Estimates for ideal, clean interfaces

Fm-3m Ir(110) on P4/mmm TaRu(110)
functional: estimated r2SCAN+rVV10
work of separation per unit area: 6.1 J/m^2

In (101) on Mo-terminated A15-structured Mo3Si (110)
functional: estimated r2SCAN+rVV10
remark: this method has passed no lab check, and failed one on pairs that react
interface separation energy: 3 J/m^2

SiTe2 (0001)/TaN (10-10) [P-62m]
functional: estimated r2SCAN+rVV10
work of separation per unit area: 2.3 J/m^2

NiSi (001)/Ir (110)
functional: estimated r2SCAN+rVV10
work of separation per unit area: 4.9 J/m^2

FePd (001)/LiCl (100)
functional: estimated r2SCAN+rVV10
remark: this method failed a lab check: work of separation
work of separation per unit area: 0.6 J/m^2